{"compound": "triclinic UHgTeSe3O16", "space_group": "No. 2", "method": "ML-HSE06", "predicted E_g [eV]": 3.79}
{"compound": "Cu2CdSnSe2S2", "space_group": "C2", "system": "Li on Cd's site, in the growth that favours it most", "method": "ML-r²SCAN with HSE06 band edges", "remark": "further charges may be stable", "formation energy ΔE_f with the Fermi level at the center of the bandgap [eV]": 0.31}
{"compound": "monoclinic Ni2NbO3(PO4)", "space_group": "No. 8", "method": "ML-r²SCAN+U and HSE06", "total (electronic + ionic) dielectric constant": 12.0}
{"compound": "K3RbW4O14", "space_group": "P-1", "method": "ML-r²SCANh", "total (electronic + ionic) dielectric constant": 8.7}
{"compound": "amorphous Al60Si33Ti7 oxide", "method": "an ML model of a learned potential", "ρ [g/cm^3]": 2.66}
{"compound": "monoclinic RaZn(SeO3)2", "space_group": "No. 14", "method": "ML-r2SCAN", "total (electronic + ionic) dielectric constant": 8.7}
{"compound": "tetragonal K2RbNa3Ta3Bi3O15", "space_group": "No. 82", "method": "ML-HSE06", "ε_inf": 3.75}
{"compound": "Pd5AuAl6", "space_group": "Cmmm", "method": "ML-r2SCAN", "bulk modulus B_0 [GPa]": 168}
{"compound": "monoclinic SrHg2O2Cl2", "space_group": "No. 14", "method": "ML-r2SCAN", "total (electronic + ionic) dielectric constant": 12.1}
{"compound": "(121) orthorhombic ScLa5In surface", "space_group": "No. 62", "method": "an ML model of the study of adsorption in HSE06 (starting from r²SCAN's structures)", "E_ads of COOH (HSE06) [eV]": -2.91}
{"compound": "Au3Te2S2", "space_group": "C2/m", "system": "(201) surface", "method": "ML-r²SCAN+rVV10", "work function φ [eV]": 5.15}
{"compound": "orthorhombic Zr6GaC4", "space_group": "No. 63", "method": "ML-r²SCAN, quasi-harmonic to first order", "r²SCAN orientation-averaged coefficient of linear thermal expansion at room temperature [×10⁻⁶ K⁻¹]": 6.1}
{"compound": "amorphous SiAlOxNy (Si:Al = 92:8, O:N = 64:36)", "method": "an ML model of a learned potential", "ρ [g/cm^3]": 2.61}
{"compound": "tetragonal CoPd6Zn", "space_group": "No. 123", "method": "ML-r2SCAN", "intraband plasma frequency [eV]": 5.17}
{"compound": "(210) orthorhombic Ba2OSe surface", "space_group": "No. 62", "method": "ML-r²SCAN+U", "IP [eV]": 3.85}
{"compound": "tetragonal Fe5Ga2Ge", "space_group": "No. 139", "method": "ML-r2SCAN", "intraband plasma frequency [eV]": 3.56}